{"compound": "Sn/GaN(000-1)", "method": "ML-r2SCAN with HSE06 band edges", "remark": "this method failed a lab check", "barrier height Φ_Bn [eV]": 1.10}
{"compound": "In/c-BN(001)", "method": "ML-r2SCAN with HSE06 band edges", "remark": "this method failed a lab check", "barrier height Φ_Bn [eV]": 3.19}
{"compound": "TiSb2 on AlN(10-10)", "method": "ML-r2SCAN with HSE06 band edges", "remark": "this method failed a lab check", "barrier height Φ_Bn [eV]": 2.24}
{"compound": "Ni2In/BP(110)", "method": "ML-r2SCAN with HSE06 band edges", "remark": "this method failed a lab check", "barrier height Φ_Bn [eV]": 1.35}
{"compound": "ReO3 on ZnO(0001)", "method": "ML-r2SCAN with HSE06 band edges", "remark": "this method failed a lab check", "barrier height Φ_Bn [eV]": 0.37}
{"compound": "Ni2Ge/AlN(10-10)", "method": "ML-r2SCAN with HSE06 band edges", "remark": "this method failed a lab check", "barrier height Φ_Bn [eV]": 2.83}
{"compound": "CaMg2/BAs(001)", "method": "ML-r2SCAN with HSE06 band edges", "remark": "this method failed a lab check", "barrier height Φ_Bn [eV]": 1.12}
{"compound": "CaGe/BAs(001)", "method": "ML-r2SCAN with HSE06 band edges", "remark": "this method failed a lab check", "barrier height Φ_Bn [eV]": 1.20}
{"compound": "TiH2/β-Ga2O3(010)", "method": "ML-r2SCAN with HSE06 band edges", "remark": "this method failed a lab check", "barrier height Φ_Bn [eV]": 0.23}
{"compound": "YGa6/Ga2AsP(001)", "method": "ML-r2SCAN with HSE06 band edges", "remark": "this method failed a lab check", "barrier height Φ_Bn [eV]": 0.83}
{"compound": "Ti2Ga/Ge(100)", "method": "ML-r2SCAN with HSE06 band edges", "remark": "this method failed a lab check", "barrier height Φ_Bn [eV]": 0.49}
{"compound": "PdSi/ZnO(0001)", "method": "ML-r2SCAN with HSE06 band edges", "remark": "this method failed a lab check", "barrier height Φ_Bn [eV]": -0.46}
{"compound": "TaRu/α-Ga2O3(0001)", "method": "ML-r2SCAN with HSE06 band edges", "remark": "this method failed a lab check", "barrier height Φ_Bn [eV]": 0.43}
{"compound": "Zr3Si2 on ZnO(0001)", "method": "ML-r2SCAN with HSE06 band edges", "remark": "this method failed a lab check", "barrier height Φ_Bn [eV]": -0.69}
{"compound": "Zr3Si2 on CdTe(001)", "method": "ML-r2SCAN with HSE06 band edges", "remark": "this method failed a lab check", "barrier height Φ_Bn [eV]": 0.44}
{"compound": "Ni3Sn4 on InGaAs2(110)", "method": "ML-r2SCAN with HSE06 band edges", "remark": "this method failed a lab check", "barrier height Φ_Bn [eV]": 0.03}
{"compound": "Al/diamond(100)", "method": "ML-r2SCAN with HSE06 band edges", "remark": "this method failed a lab check", "barrier height Φ_Bn [eV]": 4.55}
{"compound": "Ti2Ga3/H-terminated diamond(100)", "method": "ML-r2SCAN with HSE06 band edges", "remark": "this method failed a lab check", "barrier height Φ_Bn [eV]": 4.91}
{"compound": "YCu2/Si(100), with interfacial Ga", "method": "ML-r2SCAN with HSE06 band edges", "remark": "this method failed a lab check", "barrier height Φ_Bn [eV]": 0.27}
{"compound": "VFe/c-BN(001)", "method": "ML-r2SCAN with HSE06 band edges", "remark": "this method failed a lab check", "barrier height Φ_Bn [eV]": 3.21}
{"compound": "ErAu/Si(111), with interfacial As", "method": "ML-r2SCAN with HSE06 band edges", "remark": "this method failed a lab check; 4f levels left out", "barrier height Φ_Bn [eV]": 0.26}
{"compound": "NbRh/InAlAs2(110)", "method": "ML-r2SCAN with HSE06 band edges", "remark": "this method failed a lab check", "barrier height Φ_Bn [eV]": 0.49}
{"compound": "MnCoSi/ZnSe(001)", "method": "ML-r2SCAN with HSE06 band edges", "remark": "this method failed a lab check", "barrier height Φ_Bn [eV]": 1.24}
{"compound": "MnSi/BP(001)", "method": "ML-r2SCAN with HSE06 band edges", "remark": "this method failed a lab check", "barrier height Φ_Bn [eV]": 1.16}
{"compound": "ZrOs2/6H-SiC(000-1)", "method": "ML-r2SCAN with HSE06 band edges", "remark": "this method failed a lab check", "barrier height Φ_Bn [eV]": 1.22}
{"compound": "PdGe/GaN(10-10)", "method": "ML-r2SCAN with HSE06 band edges", "remark": "this method failed a lab check", "barrier height Φ_Bn [eV]": 1.18}
{"compound": "NiGa on GaN(000-1)", "method": "ML-r2SCAN with HSE06 band edges", "remark": "this method failed a lab check", "barrier height Φ_Bn [eV]": 0.79}
{"compound": "Nb3Ga2/ZnTe(110)", "method": "ML-r2SCAN with HSE06 band edges", "remark": "this method failed a lab check", "barrier height Φ_Bn [eV]": 1.05}
{"compound": "V2AlC on AlGaN2(0001)", "method": "ML-r2SCAN with HSE06 band edges", "remark": "this method failed a lab check", "barrier height Φ_Bn [eV]": 1.35}
{"compound": "ZrTe3/N-terminated diamond(111)", "method": "ML-r2SCAN with HSE06 band edges", "remark": "this method failed a lab check", "barrier height Φ_Bn [eV]": 0.95}
{"compound": "Ta2Si/InAlP2(001)", "method": "ML-r2SCAN with HSE06 band edges", "remark": "this method failed a lab check", "barrier height Φ_Bn [eV]": 1.02}
{"compound": "OsO2/F-terminated diamond(110)", "method": "ML-r2SCAN with HSE06 band edges", "remark": "this method failed a lab check", "barrier height Φ_Bn [eV]": 1.73}